Machine-learning estimates (not simulated directly):

TiBe2Si3O10 (Cmc21) by ML-r2SCAN (remark: without LO-TO splitting) → highest-frequency Γ mode without LO–TO splitting 1206 cm^-1
KWTe2 (P-1) by ML-r2SCAN → average linear thermal expansion coefficient at 300 K 17 ppm/°C
C10H24Br3HgN (P-1) by ML-r2SCAN → ε(0) 4.7
lithium hexafluorotitanate (111) (P42/mnm) by ML-r2SCAN → E_surf 0.3 J m-2
InxAl1−xAs (x = 0.5)–In0.375Al0.375Ga0.25As heterointerface, pseudomorphic on InP(001) by ML-HSE06 with spin–orbit coupling (remark: this method failed a lab check) → valence-band edge of In0.5Al0.5As above that of In0.375Al0.375Ga0.25As -0.1 eV
tetragonal MgF2(100) with a cubic Ca(100) overlayer by ML-r2SCAN+rVV10 (remark: this method failed a lab check) → separation work 0.7 J m-2
Lu16V15TeO48 (P-1) by ML-r2SCAN+U → bulk modulus K 196 GPa
ordered Cs0.5Rb0.5HoMgSe3 (P4/nbm) by ML-r2SCAN → heat of formation -1.8 eV/atom
rhombohedral PdCoO2(0001)/tetragonal LaOF(001) Schottky contact by ML-r2SCAN+rVV10 with HSE06 band edges (remark: this method failed a lab check) → n-type Schottky barrier 3.6 eV
Ga3Ag (Pm-3m), (111) surface by ML-r2SCAN → E_surf 0.4 J m-2
amorphous Na73Al23B4 oxide by ML-r2SCAN+rVV10 (remark: a learned potential made the glass) → Young's modulus 50 GPa
Li4AgI5 (I-4) by ML-r2SCAN+rVV10 → predicted energy gap 4.0 eV
Mg2HfO4 (P4122), Cl on O's site by ML-HSE06 (remark: further charges may be stable) → (1+/0) charge transition level above the VBM 5.4 eV
ScIr contact on N-terminated diamond(110) by ML-r2SCAN → interfacial energy γ 4.4 J m-2
β-Al0.25In0.5Ga1.25O3/β-Al1.25In0.5Ga0.25O3 on β-Al0.25Ga1.75O3(010) by an ML model of a dielectric-dependent hybrid with spin–orbit coupling (remark: this method failed a lab check) → valence-band edge of β-Al0.25In0.5Ga1.25O3 above that of β-Al1.25In0.5Ga0.25O3 0.3 eV
BiBSe3O9 (P21/c), T = 300 K by ML-r2SCAN → lattice thermal conductivity κ_pure of isotopically pure material 1.2 W m⁻¹ K⁻¹